{"compound": "AlSb/Mg0.6875Hg0.3125Se heterojunction, pseudomorphic on GaSb(001)", "method": "ML-HSE06 + SOC", "remark": "this method failed a lab check", "valence band discontinuity ΔEv (positive if higher in AlSb) [eV]": 1.33}
{"compound": "Tl2Fe2AgHg2I6", "space_group": "#143", "method": "ML-r2SCAN+rVV10", "CBM effective mass [m_0]": 5.4}
{"compound": "MgMn6O13", "space_group": "Ia-3d", "method": "ML-r2SCAN+U", "K0 [GPa]": 133}
{"compound": "Y2GeO4(CO3)", "space_group": "#2", "system": "O vacancy (VO)", "method": "ML-DD-RSH-CAM", "remark": "further charges may be stable", "charge-state transition level (0/+) referenced to the VBM [eV]": 4.18}
{"compound": "MAX-phase Ti2AlN (0001) on a rhombohedral CdCN2 (01-12) substrate", "method": "ML-r2SCAN+rVV10", "remark": "this method failed a lab check", "work of separation W_sep [J m⁻²]": 3.37}
{"compound": "SrTiO3/NaSb0.5Nb0.5O3 heterojunction, pseudomorphic on LaScO3(001)", "method": "an ML model of a dielectric-dependent hybrid + SOC", "remark": "this method failed a lab check", "conduction band discontinuity ΔEc (positive if higher in NaNb0.5Sb0.5O3) [eV]": 0.13}
{"compound": "orthorhombic In4Te3 (010) on a cubic CsPbF3 (110) substrate", "method": "ML-r2SCAN+rVV10", "remark": "this method failed a lab check", "work of separation W_sep [J m⁻²]": 0.32}
{"compound": "In0.625Ga0.375As0.6875P0.3125/GaSb heterojunction, pseudomorphic on AlP0.5Sb0.5(001)", "method": "ML-HSE06 + SOC", "remark": "this method failed a lab check", "conduction band discontinuity ΔEc (positive if higher in GaSb) [eV]": 0.69}